These calculated values have been blurred a little, so none is exact

[approximate HSE06] beta-Ga2O3, N occupying one O site in the first coordination shell of a single N atom replacing O: binding energy for N_O(+1) + N_O(+2) → N_O–N_O(+3) = 2.77 eV
[approximate HSE06] rutile TiO2, Al on Ti's site next to Nb on Ti's site (remark: sensitive to the host's soft mode): binding energy (positive if they attract) (Al_Ti(0) + Nb_Ti(+1) → Al_Ti–Nb_Ti(+1)) = 0.3 eV